Predictions of a model fitted to DFT for known or invented materials (not calculations)

glassy (Al$_{2}$O$_{3}$)$_{0.47}$(Y$_{2}$O$_{3}$)$_{0.239}$(ZrO$_{2}$)$_{0.291}$ by ML-DFT-r2SCAN (remark: a learned potential made the glass) => static dielectric constant 14.0
glassy Hf$_{20}$Ag$_{16}$Ge$_{47}$S$_{17}$ by ML-DFT-r2SCAN (remark: a learned potential made the glass) => static dielectric constant 23.5
amorphous Ge38S41Te15Se6 by ML-DFT-r2SCAN (remark: a learned potential made the glass) => static dielectric constant 11.5
amorphous Si66Al18Zr16 oxide by ML-DFT-r2SCAN (remark: a learned potential made the glass) => static dielectric constant 5.81
glassy Fe$_{35}$Te$_{7}$Se$_{58}$ by ML-DFT-r2SCAN (remark: a learned potential made the glass) => static dielectric constant 15.0
glassy Si$_{0.63}$Al$_{0.19}$Ba$_{0.18}$O$_{1.011}$N$_{0.476}$ by ML-DFT-r2SCAN (remark: a learned potential made the glass) => static dielectric constant 8.5
amorphous N96Al4 oxynitride with 28% N by ML-DFT-r2SCAN (remark: a learned potential made the glass) => static dielectric constant 6.29
glassy Y$_{37}$As$_{27}$Te$_{36}$ by ML-DFT-r2SCAN (remark: a learned potential made the glass) => static dielectric constant 21.0
amorphous As47S27Se26 by ML-DFT-r2SCAN (remark: a learned potential made the glass) => static dielectric constant 10.2
glassy (SiO$_{2}$)$_{0.974}$(Ga$_{2}$O$_{3}$)$_{0.015}$(Ta$_{2}$O$_{5}$)$_{0.01}$ by ML-DFT-r2SCAN (remark: a learned potential made the glass) => static dielectric constant 3.97
glassy Ge$_{26}$As$_{27}$Te$_{47}$ by ML-DFT-r2SCAN (remark: a learned potential made the glass) => static dielectric constant 21.4
glassy Zr$_{28}$Ge$_{46}$As$_{26}$ by ML-DFT-r2SCAN (remark: a learned potential made the glass) => static dielectric constant 21.9